cubic Ag3VS4 (space group I-43m) by ML-r²SCAN+rVV10 and r²SCAN → size of hydrostatic d 0.0 pC/N